InBi₂S₄Cl in C2/m, (101̄) surface, from the bulk band edges; ML-r2SCAN+rVV10; E_vac − E_VBM 6.62 eV
Si8SnGe3O24 in P-31m, (2-1-12) surface, from the bulk band edges; ML-HSE; E_vac − E_VBM 9.34 eV
AlSb (aluminum antimonide) in Pnnm, (112) surface, from the bulk band edges; ML-HSE; E_vac − E_VBM 5.13 eV
NaB3O3(OH)4 in C2/c, (110) surface, from the bulk band edges; ML-r²SCAN; E_vac − E_VBM 7.44 eV
HgSe in F-43m, (100) surface, from the bulk band edges; ML-HSE; E_vac − E_VBM 5.57 eV
Sn₂MnMgO₆ in C2/c, (010) surface, from the bulk band edges; ML-HSE; E_vac − E_VBM 6.11 eV
VZr₁₅O₃₂ in P1, (001) surface, from the bulk band edges; ML-r2SCAN+rVV10; E_vac − E_VBM 6.26 eV
AgYSrSe₂S in Cmcm, (001) surface, from the bulk band edges; ML-r²SCAN; E_vac − E_VBM 4.96 eV
InCsO₂ in R3̄m, (0001) surface, from the bulk band edges; ML-HSE; E_vac − E_VBM 2.21 eV
LaP3O9 in P21/m, (100) surface, from the bulk band edges; ML-HSE; E_vac − E_VBM 9.15 eV
LiZnVO₄·H₂O in Pna2₁, (100) surface, from the bulk band edges; ML-HSE; E_vac − E_VBM 8.05 eV
GaPO₄ (gallium phosphate) in I4̄, (103) surface, from the bulk band edges; ML-HSE; E_vac − E_VBM 10.61 eV
Sr18Gd3Bi3As4S33 in P-1, (010) surface, from the bulk band edges; ML-HSE; E_vac − E_VBM 4.75 eV
CrS₄ in C2/c, (010) surface, from the bulk band edges; ML-r2SCAN+rVV10; E_vac − E_VBM 5.09 eV
Sn2BiP2I2O6F5 in P21/c, (10-2) surface, from the bulk band edges; ML-r2SCAN+rVV10; E_vac − E_VBM 6.77 eV
RuBaO₄ in P2₁/c, (101̄) surface, from the bulk band edges; ML-HSE; E_vac − E_VBM 6.58 eV
SnBi₂Se₄ in Cmcm, (010) surface, from the bulk band edges; ML-HSE; E_vac − E_VBM 5.21 eV
Na₄TiO₄ (sodium orthotitanate) in P4₂/n, (110) surface, from the bulk band edges; ML-HSE; E_vac − E_VBM 5.16 eV
Na₃SiS₃ in P2₁/c, (201̄) surface, from the bulk band edges; ML-r2SCAN+rVV10; E_vac − E_VBM 4.46 eV
PdSrF₄ in I4/mcm, (001) surface, from the bulk band edges; ML-HSE; E_vac − E_VBM 8.26 eV
Te₈H₂₄Cl₄N₂Pu in Cmc2₁, (001) surface, from the bulk band edges; ML-HSE; E_vac − E_VBM 5.64 eV
MnP₂O₅ in C2/c, (001) surface, from the bulk band edges; ML-r2SCAN+U; E_vac − E_VBM 6.80 eV
Bi₂Al₁₇Mg₄N₃O₂₂ in P1̄, (100) surface, from the bulk band edges; ML-HSE; E_vac − E_VBM 4.96 eV
VSi₂PPtO₁₁ in C2, (100) surface, from the bulk band edges; ML-r²SCAN; E_vac − E_VBM 7.70 eV
Cu₂Ca₃O₅ in Immm, (001) surface, from the bulk band edges; ML-HSE; E_vac − E_VBM 4.29 eV
SrTiGeO5 in P-421c, (110) surface, from the bulk band edges; ML-HSE; E_vac − E_VBM 7.85 eV
MgH2 in Cmc21, (010) surface, from the bulk band edges; ML-r2SCAN+U; E_vac − E_VBM 6.45 eV
MoCrLa₈S₁₂O₂ in P2, (111) surface, from the bulk band edges; ML-HSE; E_vac − E_VBM 4.50 eV
CuAlSrS₃ in Pnma, (001) surface, from the bulk band edges; ML-r²SCAN; E_vac − E_VBM 3.80 eV
Ca5MgO6 in P-3m1, (10-10) surface, from the bulk band edges; ML-r²SCAN; E_vac − E_VBM 4.60 eV
KSi₈As₃ in P2₁/m, (102) surface, from the bulk band edges; ML-HSE; E_vac − E_VBM 4.55 eV
AlLi₅Si₂O₈ in P2₁, (110) surface, from the bulk band edges; ML-r2SCAN+U; E_vac − E_VBM 6.59 eV